Predictions of a model fitted to DFT for materials that may not exist

SrLa2Al2O7 (space group Pna2_1) was studied in ML-r2SCANh, where its ε_inf equals 3.68.
Within ML-HSE06, Li2ZrO3 (space group Fddd) is found to have an estimated band gap Eg of 5.84 eV.
P-3m1 CaCd2Sb2(0001) on I41/a SrZnF4(001) was studied in ML-r2SCAN+rVV10 with HSE06 band edges, where its VBM of CaCd2Sb2 relative to SrZnF4 equals 6.37 eV.
The (100) surface of Sb2STe2 (space group P4/nmm) was studied in ML-r2SCAN+rVV10, where its E_vac − E_VBM equals 4.79 eV.
Fm-3m CsF(110) on P21/m ZrS3(001) was studied in ML-r2SCAN+rVV10 with HSE06 band edges, where its VBM of CsF relative to ZrS3 equals -0.41 eV.
the rhombohedral IrF3 (01-12)/cubic GeTe (110) heterojunction was studied in ML-r2SCAN+rVV10 with HSE06 band edges, where its VBM of IrF3 relative to GeTe equals -1.00 eV.
Cl-doped Al at 550 K was studied in ML-r²SCAN, where its grain boundary segregation free energy equals -1.41 eV.
P42/m La2Pd2O5(100) on Pnna BiNbO4(010) was studied in ML-r2SCAN+rVV10 with HSE06 band edges, where its VBM of La2Pd2O5 relative to BiNbO4 equals 0.75 eV.
WMn4 (space group C2/m) was studied in ML-r²SCAN, where its free-carrier plasma frequency equals 2.38 eV.
Within ML-r²SCAN, the (10-10) surface of CuSe (space group P63mc) is found to have a *CO adsorption energy ΔE from r2SCAN of -0.51 eV.
Within ML-r²SCAN, RbAu2F7 (space group C2/c) is found to have a conduction-band effective mass of 5.6 m_0.
Within ML-r2SCAN+rVV10, single-layer α-In2Se3 (octahedral In down) in contact with Td-MoTe2 is found to have an ideal work of separation (unrelaxed) of 0.27 J m⁻².